Surrogate-model predictions

ML-estimated r2SCAN+rVV10 predicts that the rhombohedral KNdTe2(0001)/hexagonal LiO(10-12) interface has a work of separation of 0.83 J/m².

ML-estimated r2SCAN+rVV10 predicts that the hexagonal LaGa2(0001)/rhombohedral HgIn(01-12) interface has a work of separation of 2.06 J/m².

ML-estimated r2SCAN+rVV10 predicts that the scheelite ZrGeO4(001)/cubic ScN(100) interface has a work of separation of 1.44 J/m².

ML-estimated r2SCAN+rVV10 gives the trigonal Se(10-10)/rhombohedral AlF3(0001) interface a work of separation of 0.21 J/m².

ML-estimated r2SCAN+rVV10 predicts that the tetragonal NbP(101)/tetragonal TaRu(111) interface has a work of separation of 3.99 J/m².

ML-estimated r2SCAN+rVV10 predicts that the monoclinic TaTe2(20-1)/hexagonal BaNiO3(10-10) interface (remark: this method failed a lab check: work of separation) has a work of separation of 0.36 J/m².

ML-estimated r2SCAN+rVV10 gives the Mn5Si3-type Y5Si3(10-10)/orthorhombic FeAl6(100) interface a work of separation of 2.7 J/m².

ML-estimated r2SCAN+rVV10 predicts that P21/m TaSe3(10-1) on I41/amd WB(001) has a work of separation of 0.54 J/m².

ML-estimated r2SCAN+rVV10 predicts that the hexagonal NbSi2(10-10)/orthorhombic WTe2(001) interface has a work of separation of 1.23 J/m².

ML-estimated r2SCAN+rVV10 predicts that the trigonal CdAs2O6(10-11)/cubic ZnS(110) interface has a work of separation of 0.31 J/m².

ML-estimated r2SCAN+rVV10 gives the tetragonal Cu2CdSnS4(001)/cubic Na2S(111) interface a work of separation of 0.59 J/m².

ML-estimated r2SCAN+rVV10 gives Pnma Sb2Se3(101) on P-43m Cu3NbSe4(100) a work of separation of 0.53 J/m².

ML-estimated r2SCAN+rVV10 gives the cubic LuS(100)/cubic SrTiO3(100) interface (remark: this method failed a lab check: work of separation) a work of separation of 2.66 J/m².

ML-estimated r2SCAN+rVV10 gives the D8m W5Si3(110)/B2 TbZn(110) interface a work of separation of 3.29 J/m².

ML-estimated r2SCAN+rVV10 predicts that the matlockite-type PbBrF(001)/monoclinic CuNbO3(110) interface has a work of separation of 0.32 J/m².

ML-estimated r2SCAN+rVV10 gives the tetragonal PaAs2(001)/orthorhombic CaSnO3(010) interface (remark: this method failed a lab check: work of separation) a work of separation of 2.2 J/m².